ML-r2SCAN meta-GGA predicts that the (001) surface of Fe8Al4C in Pmm2 has a surface energy of 1.84 J/m2.